Note: every value here is a machine-learned estimate of the named method's result; none was calculated or measured. Some random noise has been added.

For a complex of the Sn monovacancy and Te occupying one O site at nearest-neighbour separation in litharge-type SnO, ML-HSE06 gives the complex binding energy (sum of the two neutral formation energies minus that of the neutral pair) as 1.26 eV.
In ML-HSE06, the binding energy associated with a complex of the Ti monovacancy and an interstitial Ag atom at nearest-neighbour separation in anatase TiO2 (remark: all defects neutral) is 5.1 eV.
The table lists the ML-HSE06 pair binding energy (neutral charge states, negative if unbound) for a defect pair in fluorite CeO2 with one Co atom in an interstitial position next to the Bi-on-O substitution as 1.8 eV.
ML-HSE06 binding energy for the Cr_i defect immediately neighbouring P substituting for O in rutile SnO2 (remark: all defects neutral): 2.77 eV.
Going by ML-HSE06, the pair binding energy for a defect pair in ZrSiO4 (I41/amd) with the H_O substitutional defect next to F at an interstitial site (remark: all defects neutral) should be 2.81 eV.
As for one Zn atom in an interstitial position and the Sc-on-Si substitution in adjacent positions in the 4H-SiC lattice, the pairing energy (isolated neutral defects minus neutral pair, positive if bound) with ML-HSE06 comes out at 2.68 eV.
Our ML-HSE06 estimate of the defect-pair binding energy for litharge-type SnO with the Si-on-Sn substitution sitting right next to an interstitial N atom (remark: all defects neutral) is 2.3 eV.
